molybdenum trioxide in P212121 was studied in ML-r2SCAN, where its optical dielectric constant calculated with r2SCAN equals 5.3.
Hf2AuGa3 in Cm was studied in ML-r2SCAN, where its B0 equals 135 GPa.
melt-quenched amorphous boron aluminum silicon oxide (Al/(B+Al+Si) = 0.32, Si/(B+Al+Si) = 0.21) was studied in ML-r2SCAN+rVV10 (remark: a learned potential made the glass), where its density equals 2.2 g cm⁻³.
Within ML-r2SCAN+rVV10 with HSE06 band edges, the NiSb(10-10)/CaPtO3(001) interface (remark: this method failed a lab check) is found to have an n-type barrier height of 1.5 eV.